Machine-learning estimates, not calculations

{"compound": "monoclinic HfO2", "space_group": "P21/c", "system": "Ta-on-Hf substitution directly beside As substituting for Hf", "method": "surrogate HSE06", "energy gain upon As_Hf(+1) + Ta_Hf(+1) → As_Hf–Ta_Hf(+2) [eV]": 0.03}
{"compound": "alpha-Al2O3", "space_group": "R-3c", "system": "Be on Al's site next to Si on O's site", "method": "ML-estimated HSE06", "remark": "shallow levels aren't counted", "(-2/-3) level measured from the valence band maximum [eV]": 5.64}
{"compound": "GeO2", "system": "interstitial As atom in charge state -1, rutile", "method": "ML-r2SCAN", "kinetic barrier to long-range diffusion [eV]": 1.01}
{"compound": "beta-Ga2O3", "system": "first-neighbour pair formed by a single Nb atom replacing Ga and an interstitial H atom", "method": "surrogate HSE06", "complex binding energy with E_F at the conduction band's bottom [eV]": 0.12}
{"compound": "ZnTe", "space_group": "F-43m", "system": "one Co atom in an interstitial position adjacent to interstitial H", "method": "ML-estimated HSE06", "remark": "shallow levels aren't counted", "ε(+2/0) referenced to the valence band edge [eV]": 0.69}
{"compound": "C", "system": "substitutional Br on the C sublattice diffusing with a C vacancy in the -1 charge state, diamond-cubic", "method": "ML-predicted r2SCAN", "kinetic barrier to long-range diffusion [eV]": 8.94}
{"compound": "wurtzite AlN", "system": "Ca on Al's site next to interstitial C", "method": "surrogate HSE06", "remark": "shallow levels aren't counted", "thermodynamic 0/-1 level above the valence band [eV]": 2.91}
{"compound": "2H-WSe2", "space_group": "P63/mmc", "system": "Te on Se's site next to interstitial N", "method": "ML-predicted HSE06", "binding energy associated with Te_Se(0) + N_i(+2) → Te_Se–N_i(+2) [eV]": -0.03}
{"compound": "zinc-blende GaSb", "system": "Re occupying one Ga site next to a single Fe interstitial", "method": "estimated HSE06", "remark": "shallow levels aren't counted", "+1/0 thermodynamic level (from VBM) [eV]": 0.25}
{"compound": "ZnSe", "system": "Re_Zn bound to a nearest-neighbour Zn vacancy in charge state +3, zinc-blende", "method": "ML-HSE06", "migration barrier [eV]": 2.18}
{"compound": "CdTe", "space_group": "F-43m", "system": "interstitial Mo diffusion, zinc-blende, charge +4", "method": "ML-predicted HSE06", "kinetic barrier to long-range diffusion [eV]": 1.41}
{"compound": "rutile TiO2", "system": "nearest-neighbor pair of a P atom occupying an O site and a Mg atom occupying a Ti site", "method": "surrogate HSE06", "binding energy (positive if they attract) (Mg_Ti(-2) + P_O(+7) → Mg_Ti–P_O(+5)) [eV]": 1.32}